{"formula": "orthorhombic Mo₃HfGa₄", "sg": "Pmmm, No. 47", "xc": "ML-DFT-r2SCAN", "elastic constant C11 [GPa]": 241}